# Values estimated by a neural network (not calculations)

[ML-r2SCAN] Ba2SrMn3Ga3P3 (space group R3m): light transmittance τv of a 10 nm layer = 38.7 %
[ML-r2SCAN] Cu₂CoZn₂Al (space group P6₃/mmc, #194): light transmittance τv of a 10 nm layer = 21.9 %
[ML-r2SCAN] CuPt₃ (space group Pmmm, #47): light transmittance τv of a 10 nm layer = 20.1 %
[ML-r2SCAN] Ga₅TiCa₆ (space group Cmmm, #65): light transmittance τv of a 10 nm layer = 34.0 %